Surrogate-model predictions

ML-r2SCAN+rVV10 gives C2/m Hf2Te(100) on P-3m1 Er2O2Se(0001) (remark: this method failed a lab check: work of separation) a work of separation (WoS) of 1.5 J m⁻².
ML-r2SCAN+rVV10 gives Ia-3d Y3Al5O12(100) on Fm-3m SnF3(100) a work of separation (WoS) of 1.08 J m⁻².